# Properties predicted by machine learning (not simulated directly)

| formula | space group | method | result |
|---|---|---|---|
| NdVO₄ | I4₁/a, #88 | ML-r2SCAN meta-GGA | volume per atom 12.8 Å³/atom |
| Rb₃Pr₂PuO₆ | C2/m, #12 | ML-r2SCAN meta-GGA | energy separation to the next conduction band of the same spin 0.08 eV |
| C₅H₃CuN₅O₂ | C2/c, #15 | ML-r²SCAN+rVV10 shifted to the HSE06 gap | index of refraction at 589 nm 1.87 |
| Sr2PtAgZn6 | C2/m | ML-r2SCAN meta-GGA | R(650 nm) 69.5 % |